Formula  Theory  Remark  Gravimetric density [g cm⁻³]
amorphous Si0.8Y0.2O0.797N0.735  ML-r²SCAN+rVV10  a learned potential made the glass  3.3
amorphous Ni75Pb11P6N8  ML-r2SCAN  a learned potential made the glass  9.1
amorphous 59TeO2·41HfO2  ML-r²SCAN+rVV10  a learned potential made the glass  6.6
amorphous 67.5SiO2·16.6B2O3·15.9La2O3  ML-r²SCAN+rVV10  a learned potential made the glass  3.4
amorphous 46.3BaO·40.7SiO2·13Al2O3  ML-r²SCAN+rVV10  a learned potential made the glass  4.0
amorphous Nb19Si9P11O61  ML-r2SCAN  a learned potential made the glass  3.6
amorphous Si72Pd15Mg13 oxynitride with 43% N  ML-r²SCAN+rVV10  a learned potential made the glass  3.3
amorphous Ba76Nb24 oxide  ML-r²SCAN+rVV10  a learned potential made the glass  5.3
amorphous W21Si33Te22S24  ML-r²SCAN+rVV10  a learned potential made the glass  5.3
amorphous B48Sn28Lu24 oxynitride with 20% N  ML-r²SCAN+rVV10  a learned potential made the glass  5.7
amorphous Sb64Se20Te16  ML-r²SCAN+rVV10  a learned potential made the glass  5.9
amorphous Sb37Ge8Te55  ML-r²SCAN+rVV10  a learned potential made the glass  5.8